ZnGa2TiO6 [P21/c] | ML-HSE06 | predicted electronic band gap: 4.43 eV
UNaCs2Br6 [#225] | ML-HSE06 | predicted electronic band gap: 2.96 eV
Mo3Bi2Se9S3 [#3] | ML-QSGW | predicted electronic band gap: 1.66 eV
Ni3Bi4O10 [#64] | ML-HSE06 | predicted electronic band gap: 0.04 eV
Li3NaSiO4 [#87] | ML-DD-r2SCANH | predicted electronic band gap: 9.01 eV
Cd3Cs2Te2S2 [#14] | ML-HSE06 | predicted electronic band gap: 2.50 eV
Bi2MgK4 [#166] | ML-HSE06 with spin-orbit coupling | predicted electronic band gap: 0.58 eV
SnSeS [P3m1] | ML-DD-r2SCANH with spin-orbit coupling | predicted electronic band gap: 1.72 eV